These calculated values have been blurred a little, so none is exact.

The approximate HSE06 + spin-orbit coupling result for the valence band offset (Si0.875Sn0.125 relative to Si0.125Ge0.875) of the Sn0.125Si0.875–Ge0.875Si0.125 heterointerface, strained to Si0.0625Ge0.9375 (001) is about -0.1 eV.
Question: For 1L-WSSe (Se side down) in contact with Td-WTe2, what is the unrelaxed separation energy per unit area in approximate r2SCAN+rVV10? Answer: 0.28 J/m^2.
The entry for rhombohedral Sb2Te2Se(0001) covered by rhombohedral Sb2Te3(0001) records the approximate r2SCAN+rVV10 with HSE06 band edges valence band offset (Sb2Te3 relative to Sb2Te2Se) as about 0.49 eV.
The short answer is that the approximate r2SCAN meta-GGA ΔE_seg (Si0.5Ge0.5 bulk → interface) for Si0.5Ge0.5 on (111) Si with Al substitution for either Ge or Si at the interface (0.65·10¹⁴ at./cm²) (remark: the alloy is an ordered stand-in) is 0.1 eV.
At the approximate r2SCAN (Ansatz, on a learned potential's structure, mesh ang: 32) level, the segregation energy normalized by the number of defects for the Ir Σ5(310) GB with Cl substituting for Ir at the expanded site is -2.41 eV.
As for Pmc21 AlGaN2(100) [wurtzite (11-20)] on Pnna BiNbO4(010), the conduction band offset (AlGaN2 relative to BiNbO4) with approximate r2SCAN+rVV10 with HSE06 band edges comes out at about 1.7 eV.
For Re in Ru at 800 K, approximate r2SCAN meta-GGA gives the segregation energy at the most favorable site as about -0.22 eV.
